ML estimates for possibly hypothetical materials

Calculations on amorphous boron silicon aluminum oxynitride (B₀.₅₁Si₀.₂₇Al₀.₂₂O₁.₃₁₄N₀.₂₁₄) with ML-r2SCAN with HSE06's shift (remark: a learned potential made the glass; this method failed a lab check) yield a predicted Tauc gap of 6.03 eV. With ML-r2SCAN+U, we obtain for Sr₁₆Cu₇MoO₂₈ in P1 a B0 of 108 GPa. With ML-HSE06, we obtain for RbTl₇Cu₄Hg₄F₂₄ in P4̄m2 a predicted energy gap of 3.03 eV. Calculations on a Pt₃Sn(111)/TaN-terminated tantalum nitride (112̄1) (ε-TaN structure) stack with ML-r2SCAN+rVV10 (remark: this method failed a lab check) yield an interfacial work of separation of 3.12 J m⁻². Calculations on HgZnSiS₄ in I4̄ with ML-r2SCAN yield a hole mass of 1.29 m₀. Calculations on Be2SiGeN4 in Pc with ML-r2SCAN yield a predicted energy gap of 5.09 eV. Calculations on Te migration by the vacancy mechanism in LiSr4BiTe3 in P-3m1 (charge: -2, path: the easiest) with ML-r2SCAN+rVV10 on a learned potential's paths yield a migration energy barrier of 1.85 eV. Calculations on the (111) surface of Ca6Al2Sb3As3 in P222 with ML-r2SCAN yield a surface energy of 0.71 J m⁻². With ML-r2SCAN, we obtain for the calcium monosilicide/AlGaAs₂(001) interface an areal energy density of the interface of -0.49 J m⁻². Calculations on NdP₁₉O₄₈ in R3 with ML-r2SCAN+U yield an E_form of -2.29 eV per atom. With ML-r2SCAN+rVV10, we obtain for a neutral Se vacancy in Rb₃Bi₇Se₁₂ in Cm (Se-rich growth conditions) a formation energy of 1.83 eV. With ML-r2SCAN+rVV10, we obtain for a film of tin(101) on In₄Sn₃O₁₂(011̄) (remark: this method failed a lab check) an interfacial work of separation of 1.14 J m⁻². Calculations on PaS₂Cl in Cmcm with ML-r2SCAN+rVV10 yield an E_form of -1.88 eV per atom. Calculations on the yttrium monosilicide/F-terminated diamond(001) interface with ML-r2SCAN yield an areal energy density of the interface of -2.91 J m⁻². With ML-HSE06, we obtain for Bi₆IrO₁₂ in R3̄ a predicted energy gap of 1.37 eV. With ML-r2SCAN+rVV10, we obtain for P63mc CdBr2(0001) [4H polytype] on F-43m GaAs(111)A, fit 2 (remark: this method failed a lab check) an interfacial work of separation of 0.26 J m⁻². Calculations on Hf₁₀Mn₃Co₁₁ in I4̄ with ML-PBEsol + SOC yield an intrinsic resistivity at 300 K of 75 μΩ cm. Calculations on CsLuSe2 in P63/mmc with ML-r2SCAN+rVV10 yield a predicted energy gap of 2.16 eV. Calculations on the junction between indium arsenide and InP₀.₂₅As₀.₇₅ grown on InP(001) with ML-HSE06 + SOC (remark: this method failed a lab check) yield a VBM of InAs relative to InAs₀.₇₅P₀.₂₅ of 0.13 eV. Calculations on PrCaSbO (102) in P4/nmm (from the bulk band edges) with ML-r2SCAN (remark: 4f levels left out) yield a VBM depth below vacuum of 3.40 eV. With ML-HSE06, we obtain for BaGeTe3 in R-3 an E_form of -0.78 eV per atom. Calculations on AgBiOSe (102) in P4/nmm (from the bulk band edges) with ML-r2SCAN yield a VBM depth below vacuum of 4.86 eV. Calculations on NdBiO₂Br₂ in P4mm with ML-r2SCAN+D4 yield a rigidity modulus of 28.4 GPa. Calculations on the (110) surface of MgS in F-43m with ML-r2SCAN+rVV10 yield a VBM depth below vacuum of 6.67 eV.